Formula  Space group  Theory  Estimated band gap [eV]
CoMg5O6  C2/m  ML-r2SCAN+U  3.5